A fitted model's guesses for real and hypothetical materials (not first-principles results).

With ML-r2SCAN+rVV10, we obtain for monolayer SnSe2 on MoSi2(110) a unrelaxed work of separation of 2.28 J/m². Calculations on TlYO(PO4)Cl (P4/nmm, No. 129) with ML-r2SCAN+U yield a mean electron effective mass of 0.49 m_e. Calculations on the (110) facet of strontium lanthanum zinc antimonide Sr15La5Zn8Sb4 (Pm, No. 6) with ML-DFT (r2SCAN) yield a work function of 2.68 eV. Calculations on a Sn-for-Bi substitution (SnBi) in Cs2AuBi intermetallic (Cmme, No. 67) (in the growth regime where the defect forms most readily) with ML-r2SCAN with HSE06 band edges (remark: further charges may be stable) yield a formation energy with Fermi level in mid gap of 0.48 eV. Calculations on YbHf3Ti12Mn3Ga2 (R-3m, No. 166) with ML-DFT (r2SCAN) yield a plasma frequency of 1.67 eV. Calculations on the β-Al0.5In0.25Ga1.25O3–β-Al1.25In0.25Ga0.5O3 heterointerface (substrate: β-Al1.5Ga0.5O3(−201)) with an ML model of a dielectric-dependent hybrid + SOC (remark: this method failed a lab check) yield a hole barrier from the first layer into the second of 0.28 eV. Calculations on the (211) facet of thallium copper oxide TlCu2O2 (Imma, No. 74) with ML-DFT (r2SCAN) yield an ionization energy of 4.80 eV. Calculations on the LaInO3–BaZrxSn1−xO3 (x = 0.5) heterointerface (substrate: LaLuO3(001)) with an ML model of a dielectric-dependent hybrid + SOC (remark: this method failed a lab check) yield a hole barrier from the first layer into the second of 0.57 eV.